Estimates from a network trained on simulations for real and hypothetical materials.

ML-r2SCAN run on SrMo2O6 (strontium molybdenum oxide) [R-3] (remark: without LO-TO splitting) finished: maximum zone-center phonon frequency (no LO-TO splitting) = 794 1/cm
ML-r2SCAN run on rock-salt GdAs (remark: without LO-TO splitting) finished: maximum zone-center phonon frequency (no LO-TO splitting) = 145 1/cm
ML-r2SCAN run on Sr2Ru2O7 (strontium ruthenium oxide) [Cmc21] (remark: without LO-TO splitting) finished: maximum zone-center phonon frequency (no LO-TO splitting) = 780 1/cm
ML-r2SCAN run on HgGa2Se4 [I-4] (remark: without LO-TO splitting) finished: maximum zone-center phonon frequency (no LO-TO splitting) = 253 1/cm
ML-r2SCAN+rVV10 run on B2MoAs6W3S8 [R3m] (remark: without LO-TO splitting) finished: maximum zone-center phonon frequency (no LO-TO splitting) = 766 1/cm
ML-r2SCAN run on Bi2OF4 [C2/c] (remark: without LO-TO splitting) finished: maximum zone-center phonon frequency (no LO-TO splitting) = 530 1/cm
ML-r2SCAN+rVV10 run on P10H16Ta4N2O10 [P-1] (remark: without LO-TO splitting) finished: maximum zone-center phonon frequency (no LO-TO splitting) = 2790 1/cm
ML-r2SCAN run on K2SiO3 [P21/c] (remark: without LO-TO splitting) finished: maximum zone-center phonon frequency (no LO-TO splitting) = 1053 1/cm
ML-r2SCAN+rVV10 run on CaSn2S3 [I-4] (remark: without LO-TO splitting) finished: maximum zone-center phonon frequency (no LO-TO splitting) = 279 1/cm
ML-r2SCAN run on NaErO2 (sodium erbium oxide) [R-3m] (remark: without LO-TO splitting) finished: maximum zone-center phonon frequency (no LO-TO splitting) = 502 1/cm
ML-r2SCAN+U run on CoPbSF6 [I-42m] (remark: without LO-TO splitting) finished: maximum zone-center phonon frequency (no LO-TO splitting) = 660 1/cm
ML-r2SCAN+U run on Li6Sm3Y3CoTe3O22 [P21/c] (remark: without LO-TO splitting) finished: maximum zone-center phonon frequency (no LO-TO splitting) = 745 1/cm
ML-r2SCAN run on Al20Ni11Te12Se4 [Fd-3m] (remark: without LO-TO splitting) finished: maximum zone-center phonon frequency (no LO-TO splitting) = 412 1/cm
ML-r2SCAN+U run on Co2As5C2O5 [P1] (remark: without LO-TO splitting) finished: maximum zone-center phonon frequency (no LO-TO splitting) = 1402 1/cm
ML-r2SCAN run on Ba6Y2W3O18 (barium yttrium tungsten oxide) [R-3m] (remark: without LO-TO splitting) finished: maximum zone-center phonon frequency (no LO-TO splitting) = 869 1/cm
ML-r2SCAN+rVV10 run on ZnBeI4 (zinc beryllium iodide) [Pnma] (remark: without LO-TO splitting) finished: maximum zone-center phonon frequency (no LO-TO splitting) = 487 1/cm
ML-r2SCAN run on Tm6Sn12Se14S7 [Pn-3m] (remark: without LO-TO splitting) finished: maximum zone-center phonon frequency (no LO-TO splitting) = 275 1/cm
ML-r2SCAN+rVV10 run on Na2C2O2As8·4H2O [P-1] (remark: without LO-TO splitting) finished: maximum zone-center phonon frequency (no LO-TO splitting) = 3342 1/cm
ML-r2SCAN+rVV10 run on PtNi2F8 (platinum nickel fluoride) [P-1] (remark: without LO-TO splitting) finished: maximum zone-center phonon frequency (no LO-TO splitting) = 628 1/cm
ML-r2SCAN+rVV10 run on Na3LiReBr12 (sodium lithium rhenium bromide) [Pmm2] (remark: without LO-TO splitting) finished: maximum zone-center phonon frequency (no LO-TO splitting) = 278 1/cm
ML-r2SCAN run on SrNb2S6 (strontium niobium sulfide) [C2/m] (remark: without LO-TO splitting) finished: maximum zone-center phonon frequency (no LO-TO splitting) = 410 1/cm
ML-r2SCAN run on Zn2Cu2SiSn2GeS8 [P-1] (remark: without LO-TO splitting) finished: maximum zone-center phonon frequency (no LO-TO splitting) = 480 1/cm
ML-r2SCAN run on BeHgS2 (beryllium mercury sulfide) [Cm] (remark: without LO-TO splitting) finished: maximum zone-center phonon frequency (no LO-TO splitting) = 539 1/cm
ML-r2SCAN run on Sc3Rh2 [P4/mmm] (remark: without LO-TO splitting) finished: maximum zone-center phonon frequency (no LO-TO splitting) = 266 1/cm